Output of a DFT surrogate

ML-r²SCAN+rVV10 run on MnGa(001)/CuInSe2(110), lattice match 2 (remark: this method failed a lab check) finished: work of separation = 1.93 J m⁻²
ML-r²SCAN+rVV10 run on δ-NbN(100)/Ba3SiO5(001) (remark: this method failed a lab check) finished: work of separation = 0.93 J m⁻²
ML-r²SCAN+rVV10 run on AuZn(111)/RbNdS2(0001) (remark: this method failed a lab check) finished: work of separation = 0.39 J m⁻²
ML-r²SCAN+rVV10 run on Sn(101)/Bi12SiO20(110) (remark: this method failed a lab check) finished: work of separation = 0.62 J m⁻²
ML-r²SCAN+rVV10 run on NiF2(100)/Ba2ZrO4(001) (remark: this method failed a lab check) finished: work of separation = 0.55 J m⁻²
ML-r²SCAN+rVV10 run on YNi2(100)/HoHg(111) (remark: this method failed a lab check) finished: work of separation = 2.92 J m⁻²
ML-r²SCAN+rVV10 run on R-3m Bi3Se4(0001) on Fd-3m ZnGa2O4(110) (remark: this method failed a lab check) finished: work of separation = 0.49 J m⁻²
ML-r²SCAN+rVV10 run on YPd3(111)/AlTi4N3(0001) (remark: this method failed a lab check) finished: work of separation = 4.19 J m⁻²
ML-r²SCAN+rVV10 run on RuO2(110)/Ir3Ge7(100) (remark: this method failed a lab check) finished: work of separation = 1.94 J m⁻²
ML-r²SCAN+rVV10 run on FePd(101)/ZnO(10-10) (remark: this method failed a lab check) finished: work of separation = 1.95 J m⁻²
ML-r²SCAN+rVV10 run on TiN(100)/Sr3P2O8(01-12) (remark: this method failed a lab check) finished: work of separation = 0.76 J m⁻²
ML-r²SCAN+rVV10 run on P42/mnm TaO2(110) on R-3m RbTbSe2(10-14) (remark: this method failed a lab check) finished: work of separation = 0.83 J m⁻²
ML-r²SCAN+rVV10 run on I4/mmm VNi3(001) on Ia-3 In2O3(110) (remark: this method failed a lab check) finished: work of separation = 3.09 J m⁻²
ML-r²SCAN+rVV10 run on TaP(101)/tetragonal GeO2(110), lattice match 2 (remark: this method failed a lab check) finished: work of separation = 1.53 J m⁻²
ML-r²SCAN+rVV10 run on Fe4N(111)/RuAl2(101) (remark: this method failed a lab check) finished: work of separation = 4.13 J m⁻²
ML-r²SCAN+rVV10 run on Pd(100)/LaPb3(110) (remark: this method failed a lab check) finished: work of separation = 3.15 J m⁻²
ML-r²SCAN+rVV10 run on CdF2(110)/SrCaGe(001) (remark: this method failed a lab check) finished: work of separation = 2.22 J m⁻²
ML-r²SCAN+rVV10 run on FeRh(110)/SrS(100), lattice match 2 (remark: this method failed a lab check) finished: work of separation = 1.11 J m⁻²
ML-r²SCAN+rVV10 run on cubic ZnS(110)/LiF(100) (remark: this method failed a lab check) finished: work of separation = 0.22 J m⁻²
ML-r²SCAN+rVV10 run on Ti2O(10-10)/InP(100) (remark: this method failed a lab check) finished: work of separation = 3.49 J m⁻²
ML-r²SCAN+rVV10 run on Mg3P2O8(011)/CuInS2(110) (remark: this method failed a lab check) finished: work of separation = 0.49 J m⁻²
ML-r²SCAN+rVV10 run on NbAs2(10-1)/BiTi8O7(010), lattice match 2 (remark: this method failed a lab check) finished: work of separation = 1.44 J m⁻²
ML-r²SCAN+rVV10 run on Pm-3m MgPd(110) on F-43m ScAuSn(110), fit 2 (remark: this method failed a lab check) finished: work of separation = 2.42 J m⁻²
ML-r²SCAN+rVV10 run on Na2O(111)/As2S3(010) (remark: this method failed a lab check) finished: work of separation = 0.32 J m⁻²